Formula	Symmetry	System	Method	Surface energy [J/m²]
Pd₁₃Mg₃	I4/mmm, No. 139	(101)-oriented surface	ML-r2SCAN	1.65
In3AsSe3	R3m	(11-20) surface	ML-r2SCAN	0.44